Estimates, from a fitted model

Columns: ML-estimated C12 [gigapascals]; ML-estimated formation enthalpy [eV/atom]; ML-estimated volume per atom [Å³]
PrBa3AgS7Si 30.9 -1.85 26
Mo3Sb4.1Ag2.9 87 -0.03 20
WO2.69Br0.31 97 -2.07 14.4
Na0.94Ti0.7Ni0.3O2 88 -2.58 10.7
Pb0.94Mn0.06O 33.1 -1.18 19.2
Mo2Ga3P3O18 29.9 -2.25 13.8
BiAg3Cs9I15 8.8 -1.27 46
KCl0.61Br0.39 (Fm-3m, no. 225) 7.3 -2.18 33
Co0.7Li0.78Pt0.3S2 40.9 -0.77 16.6
AlS 31.4 -1.22 21
ZnCsF3 34.0 -2.86 17.1
Cu2Fe3V7O24 67 -2.04 13.2
SrK2O2 25.8 -2.02 19.9
Al0.8Ni6.32La0.0352Ce0.8448 122 -0.33 13.1
Nb0.909Ga0.15Si1.85 93 -0.52 14.7
Ni0.1Fe0.9 (Im-3m, no. 229) 128 -0.01 11.9
Ta0.78W0.22 168 -0.04 17.5
LuVS4 24.0 -1.37 22
Ti3Sb5.81Se1.19 (Im-3m, no. 229) 43.3 -0.55 22
CuCd 93 -0.04 15.7
W3Tl 136 0.38 16.7
MoSr3O6 88 -2.85 14.6
cubic KCaF3 22.1 -3.73 16.8
CuLa 39.4 -0.15 24
AsCl5 4.43 -0.59 29
HfN2 159 -1.31 9.9
Li0.85Ni0.15 17.1 0.01 17.1
AlCaAsO4 50 -2.76 14.1
Rb1.9Sb0.1PtH6 10.5 -0.36 16.5
La0.9Ho0.1B6.2 29.1 -0.52 10.2
TmBr3 9.8 -2.16 34
Tm2Ca 24.2 -0.02 35